Estimated by a model fitted to DFT

{"compound": "InGaZnO4", "space_group": "P2/m", "system": "one In atom in place of a host Ga atom as a nearest neighbour of one Ca atom in place of a host Zn atom, an ordered alloy", "method": "surrogate HSE06", "binding energy with pair and constituents neutral [eV]": -0.03}
{"compound": "HfZrO4", "space_group": "Pc", "system": "Sr on Zr's site next to interstitial O, an ordered alloy", "method": "ML-estimated HSE06", "complex binding energy, Sr_Zr(0) + O_i(0) → Sr_Zr–O_i(0) [eV]": 1.43}
{"compound": "bulk 2H-WS₂", "system": "diffusion of interstitial vanadium, charge state +2", "method": "ML-predicted r2SCAN", "migration barrier [eV]": 1.4}
{"compound": "YF3", "space_group": "Pnma", "system": "-1 state of the As_F–V_F complex, orthorhombic", "method": "ML-estimated HSE06", "diffusion barrier [eV]": 1.66}
{"compound": "anatase (TiO2)", "system": "substitutional lithium on the titanium sublattice paired with a lithium atom occupying a titanium site", "method": "ML-predicted HSE06", "remark": "shallow levels aren't counted", "transition level below conduction band (-1/-2) [eV]": 2.19}
{"compound": "orthorhombic Si2N2O", "system": "Ta on Si's site next to interstitial Mn", "method": "surrogate HSE06", "remark": "shallow levels aren't counted", "transition level above valence band (+3/+2) [eV]": 1.13}
{"compound": "zircon-type HfSiO4", "system": "F on O's site next to Te on O's site", "method": "ML-estimated HSE06", "pair binding energy at total charge +3 [eV]": -0.17}
{"compound": "cubic CaF2", "system": "Be on Ca's site next to interstitial Mn", "method": "ML-HSE06", "reaction energy gain for Be_Ca(0) + Mn_i(+3) → Be_Ca–Mn_i(+3) [eV]": 1.57}
{"compound": "cubic Sc2O3", "space_group": "Ia-3", "system": "Ga on O's site next to Si on O's site", "method": "ML-HSE06", "binding energy of the +7 complex [eV]": -0.83}
{"compound": "cubic CeO2", "system": "arsenic at a cerium site next to silicon substituting for oxygen", "method": "estimated HSE06", "binding energy for all-neutral constituents [eV]": 2.64}
{"compound": "Y3Al5O12", "space_group": "Ia-3d", "system": "interstitially diffusing Ge with charge +2, garnet", "method": "ML-HSE06", "energy barrier for diffusion (excluding formation) [eV]": 1.01}
{"compound": "Cu2O", "space_group": "Pn-3m", "system": "diffusing C interstitials, q = +2, cuprite", "method": "estimated HSE06", "hopping barrier for long-range diffusion [eV]": 1.02}
{"compound": "alpha-Al2O3", "system": "extra K atom between lattice sites and B substituting for Al on neighbouring sites", "method": "estimated HSE06", "charge-neutral pair binding energy [eV]": 2}
{"compound": "monoclinic HfO2", "system": "complex of a Nb atom occupying a Hf site and P replacing an O atom", "method": "surrogate HSE06", "remark": "shallow levels aren't counted", "+4/+2 level, VBM-referenced [eV]": 2.12}
{"compound": "monoclinic ZrO2", "system": "Ca on Zr's site next to interstitial O", "method": "ML-predicted HSE06", "remark": "shallow levels aren't counted", "location of ε(-2/-4) above the valence band edge [eV]": 2.89}
{"compound": "α-GaN", "system": "nearest-neighbour pair of substitutional F on the N site and substitutional S on the N site", "method": "surrogate HSE06", "charge-neutral pair binding energy [eV]": 0.69}